Machine-learning estimates, not calculations

| Crystal | Symmetry | Case | Theory | Remark | Result |
|---|---|---|---|---|---|
| zinc-blende Si₀.₅Ge₀.₅ | F4̄3m | complex formed by vanadium replacing germanium and nitrogen replacing silicon, chemically ordered alloy | ML-predicted HSE06 hybrid DFT | - | binding energy of the complex (isolated defects minus complex) for N_Si⁻¹ + vanadium_Ge⁻¹ -> (N_Si–vanadium_Ge)⁻² 0.54 eV |
| ordered zinc-blende In₀.₅Ga₀.₅As | - | interstitial helium (Heᵢ) diffusion, 2+ charge state | ML-estimated HSE06 hybrid DFT | - | migration barrier 0.78 eV |
| SiC | F-43m | As migration by the interstitial mechanism, 3C, charge -1 | surrogate r2SCAN meta-GGA | - | migration barrier 1.89 eV |
| α-aluminum oxide | - | iodine–carbon defect pair (I_O–C_Al) | ML-HSE06 hybrid DFT | - | binding energy of the complex (isolated defects minus complex) for C_Al⁺² + I_O⁺² -> (C_Al–I_O)⁺⁴ 1 eV |
| anatase titania | - | sodium–nitrogen defect pair (Naᵢ–Nᵢ) | estimated HSE06 hybrid DFT | - | binding energy of the complex (isolated defects minus complex) for neutral pair from neutral constituents 1.39 eV |
| cassiterite (stannic oxide) | - | germanium–gallium defect pair (Ge_Sn–Ga_Sn) | estimated HSE06 hybrid DFT | shallow levels aren't counted | transition level ε(0/−1) measured from the VBM 0.93 eV |
| monoclinic hafnia | P2₁/c | iron–fluorine defect pair (Feᵢ–F_O) | estimated HSE06 hybrid DFT | shallow levels aren't counted | transition level ε(+3/+2) measured down from the CBM 3.6 eV |
| beta-Ga2O3 | C2/m | Ag on Ga's site next to a vacancy of Ga | ML-predicted HSE06 hybrid DFT | - | binding energy of the complex (isolated defects minus complex) for EF at the CBM -1.44 eV |
| α-quartz GeO2 | P3121 | Fe on Ge's site next to Li on Ge's site | surrogate HSE06 hybrid DFT | shallow levels aren't counted | transition level ε(−2/−3) measured from the VBM 3.82 eV |
| wurtzite aluminum nitride | P6₃mc | oxygen–iron defect pair (O_N–Fe_Al) | estimated HSE06 hybrid DFT | - | binding energy of the complex (isolated defects minus complex) for neutral pair from neutral constituents 3.11 eV |
| zinc-blende GaAs | F-43m | Fe on Ga's site next to interstitial H | ML-predicted HSE06 hybrid DFT | - | binding energy of the complex (isolated defects minus complex) for Fe_Ga⁻¹ + Hᵢ⁺¹ -> (Fe_Ga–Hᵢ)⁰ 0.94 eV |
| wurtzite ZnO | P63mc | N on O's site next to S on O's site | ML-predicted HSE06 hybrid DFT | - | binding energy of the complex (isolated defects minus complex) for N_O⁰ + S_O⁰ -> (N_O–S_O)⁰ 0.19 eV |
| hexagonal lanthana | - | interstitial bromine (Brᵢ) diffusion, 3+ charge state | ML-HSE06 hybrid DFT | - | migration barrier 1.5 eV |
| rock-salt magnesia | - | sulfur–beryllium defect pair (S_O–Be_Mg) | ML-estimated HSE06 hybrid DFT | shallow levels aren't counted | transition level ε(0/−1) measured from the VBM 6.43 eV |
| tetragonal STO | - | chromium–phosphorus defect pair (Crᵢ–P_Sr) | ML-HSE06 hybrid DFT | - | binding energy of the complex (isolated defects minus complex) for neutral pair from neutral constituents 1.49 eV |
| rock-salt tantalum monocarbide | - | diffusion of the Mg_C-V_C complex | estimated r2SCAN meta-GGA | - | migration barrier 4.31 eV |
| beta-silicon nitride | - | oxygen–sodium defect pair (Oᵢ–Na_Si) | ML-HSE06 hybrid DFT | - | binding energy of the complex (isolated defects minus complex) for Na_Si⁻³ + Oᵢ⁻² -> (Na_Si–Oᵢ)⁻⁵ -1.67 eV |
| zircon-type ZrSiO₄ | - | nitrogen–gallium defect pair (N_O–Ga_Zr) | surrogate HSE06 hybrid DFT | shallow levels aren't counted | transition level ε(−1/−2) measured down from the CBM 3.38 eV |
| Si | Fd-3m | Cu migration by the interstitial mechanism, diamond-cubic, charge -1 | ML-predicted r2SCAN meta-GGA | - | migration barrier 0.43 eV |
| rhombohedral LAO | - | interstitial tantalum (Taᵢ) diffusion, 2+ charge state | estimated HSE06 hybrid DFT | - | migration barrier 1.78 eV |
| c-boron nitride | - | hydrogen–zirconium defect pair (Hᵢ–Zr_B) | ML-HSE06 hybrid DFT | - | binding energy of the complex (isolated defects minus complex) for Zr_B⁺¹ + Hᵢ⁻¹ -> (Zr_B–Hᵢ)⁰ 2.51 eV |
| cubic cadmium telluride | - | carbon–chlorine defect pair (Cᵢ–Cl_Te) | ML-HSE06 hybrid DFT | - | binding energy of the complex (isolated defects minus complex) for EF at the VBM -0.32 eV |
| sphalerite (zinc sulphide) | - | fluorine–sodium defect pair (Fᵢ–Na_Zn) | surrogate HSE06 hybrid DFT | - | binding energy of the complex (isolated defects minus complex) for EF at the VBM 0.99 eV |
| zinc-blende ZnTe | - | diffusion of the Ge_Zn-V_Zn complex, 2- charge state | ML-predicted r2SCAN meta-GGA | - | migration barrier 1.6 eV |
| cubic boron arsenide | - | iron–beryllium defect pair (Feᵢ–Be_B) | estimated HSE06 hybrid DFT | shallow levels aren't counted | transition level ε(+1/0) measured from the VBM 0.6 eV |
| wurtzite gallium(III) nitride | P6₃mc | selenium–lanthanum defect pair (Se_N–La_Ga) | estimated HSE06 hybrid DFT | shallow levels aren't counted | transition level ε(+2/+1) measured down from the CBM 3.2 eV |
| zinc-blende ZnSe | - | diffusion of the Zr_Zn-V_Zn complex, 2- charge state | ML-estimated HSE06 hybrid DFT | - | migration barrier 1.64 eV |
| orthorhombic disilicon dinitride oxide | Cmc2₁ | zirconium–carbon defect pair (Zr_Si–C_O) | surrogate HSE06 hybrid DFT | - | binding energy of the complex (isolated defects minus complex) for C_O⁺¹ + Zr_Si⁰ -> (C_O–Zr_Si)⁺¹ 0.31 eV |
| Au | Fm-3m | Y migration by the vacancy mechanism, fcc, on Au's site, paired with a vacancy of Au | ML-estimated r2SCAN meta-GGA | - | migration barrier 1.28 eV |
| 2H-tungsten diselenide | P6₃/mmc | fluorine–antimony defect pair (Fᵢ–Sb_W) | ML-estimated HSE06 hybrid DFT | - | binding energy of the complex (isolated defects minus complex) for Sb_W⁻¹ + Fᵢ⁻¹ + h⁺ -> (Sb_W–Fᵢ)⁻¹ -0.13 eV |
| α-quartz SiO2 | P3221 | vacancy of Si next to interstitial Na | ML-predicted HSE06 hybrid DFT | - | binding energy of the complex (isolated defects minus complex) for V_Si⁻⁴ + Naᵢ⁺¹ -> (V_Si–Naᵢ)⁻³ 5.39 eV |
| monoclinic zirconium dioxide | - | calcium–boron defect pair (Ca_Zr–B_Zr) | ML-predicted HSE06 hybrid DFT | - | binding energy of the complex (isolated defects minus complex) for B_Zr⁰ + Ca_Zr⁰ -> (B_Zr–Ca_Zr)⁰ 1.45 eV |